Estimates for ideal, clean interfaces

Sm (0001) [P63/mmc]/VIr3 (111) [Pm-3m] junction
functional: ML-predicted r2SCAN+rVV10
work of separation W_sep: 3.97 J/m2

Pcca BiGaO3(001) on C2/m ZnV2O6(201)
functional: ML-predicted r2SCAN+rVV10
work of separation W_sep: 0.88 J/m2

TaSi2 (10-10) [P6422]/YF3 (111) [Pnma] junction
functional: ML-predicted r2SCAN+rVV10
remark: this method failed a lab check: work of separation
work of separation W_sep: 1.3 J/m2

Ba2Bi2O5 (100) [P21/c]/SrS2 (100) [I4/mcm] junction
functional: ML-predicted r2SCAN+rVV10
work of separation W_sep: 0.96 J/m2